Neural-network predictions for known or invented materials (not simulated directly):

| formula | space group | method | distance to the next valence band [eV] |
|---|---|---|---|
| Ba10H15I3N5 | P2_1 | ML-r²SCAN+rVV10 | 0.005 |
| C12H26Br2SrN6O8 | P-1 | ML-r²SCAN+rVV10 | 0.014 |
| RaAsO2F | P2_1/m | ML-r2SCAN | 0.254 |
| Sn16H20INO2 | P-1 | ML-r²SCAN+rVV10 | 0.083 |
| Sr6Sb3As | P2_1/c | ML-r²SCAN+rVV10 | 0.001 |
| K2PtBi4O8Cl2 | P2_1/c | ML-r2SCAN | 0.072 |
| kesterite ZnAg2SiS4 | - | ML-r²SCAN+rVV10 | 0.192 |
| C4H6O7Pd | P2_1 | ML-r²SCAN+rVV10 | 0.002 |
| AsCoCO6 | Pm | ML-r²SCAN+U | 0.039 |
| Li2NaBi | Fm-3m | ML-r2SCAN | 0.002 |
| WAlAuO6 | P-1 | ML-r2SCAN | 0.168 |
| Sn2Li2S3 | P-1 | ML-r²SCAN+rVV10 | 0.657 |